Q: What does ML-r2SCAN+rVV10 give for Y6Hf3Cu4Se15S2 (100) [Pnma, orthorhombic]?
A: The ionization energy is 5.36 eV.

Task: estimate the ML-DFT (r2SCAN) result for LiBaMnS3 (10-1) [P2_1/m, monoclinic].
Answer: ionization energy 4.06 eV

Task: estimate the ML-r2SCAN+rVV10 result for the (211) surface of CsNiPS4 [I4/mcm].
Answer: ionization energy 4.81 eV

Q: What does ML-r2SCAN+rVV10 give for Tl2F4 (011) [P2_1/c, monoclinic]?
A: The ionization energy is 7.07 eV.